Rough figures, taken from calculations and perturbed at random

Crystal, Space group, Case, Theory, Result
m-HfO2, -, C replacing an O atom paired with Ca at a Hf site, approximate HSE06, 0/-1 thermodynamic level below the CBM 2.22 eV
diamond cubic Si, -, single F interstitial paired with an interstitial F atom at nearest-neighbour distance, approximate HSE06, neutral-state association energy 2.02 eV
4H-SiC, P63mc, "Mg on Si's site next to vanadium (V, which isn't a vacancy) on Si's site", approximate hybrid DFT (HSE06), "complex binding energy ((Mg_Si–vanadium_Si)²⁻ from Mg_Si²⁻ + vanadium_Si⁰, energy released on pairing) 0.33 eV"
sapphire (Al2O3), -, 1NN complex of the Ge-on-Al substitution with Ca occupying one Al site, approximate HSE06, location of ε(+1/0) above the valence band edge 0.05 eV